Crystal & Space group & Method & Result \\
\hline
Sc$_2$SnO$_5$ & Pnnm & ML-DFT-r2SCAN & ion-clamped dielectric constant (r²SCAN) 3.67 \\
K$_3$Ac$_4$In$_3$Te$_8$Se$_4$ & P$\bar{4}$m2 & ML-DFT-r2SCAN & ion-clamped dielectric constant (r²SCAN) 6.36 \\
Zn$_9$In$_6$Sb$_4$Te$_9$P$_2$ & P2$_1$ & ML-DFT-r2SCAN & ion-clamped dielectric constant (r²SCAN) 10.0 \\
Mg$_9$Nb$_2$In$_5$Fe$_3$N$_{16}$ & C2/c & ML-r2SCANh & optical permittivity ε$_{opt}$ 8.2 \\
ErInO$_3$ & Pnma & ML-DFT-r2SCAN & optical permittivity ε$_{opt}$ 4.29 \\
Fr3Cs3Fe2F12 & Aea2 & ML-DFT-HSE06 & optical permittivity ε$_{opt}$ 2.30 \\
CaAl$_2$O$_4$ & Pnma & ML-DFT-HSE06 & optical permittivity ε$_{opt}$ 3.21 \\
SrBeO$_2$ & P3$_1$21 & ML-r2SCANh & optical permittivity ε$_{opt}$ 3.13 \\
Sr$_{10}$Al$_6$Zn$_2$WN$_{16}$ & Pmn2$_1$ & ML-DFT-HSE06 & optical permittivity ε$_{opt}$ 4.85 \\
MgZnO3 & R-3 & ML-r2SCAN+U & optical permittivity ε$_{opt}$ 3.90 \\
ordered Sr$_2$Ti$_3$Si$_{0.5}$Ge$_{0.5}$O$_{10}$ & P2$_1$ & ML-DFT-r2SCAN & ion-clamped dielectric constant (r²SCAN) 4.32 \\
FrRa$_2$HfO$_4$F & I4/mcm & ML-DFT-r2SCAN & optical permittivity ε$_{opt}$ 3.39 \\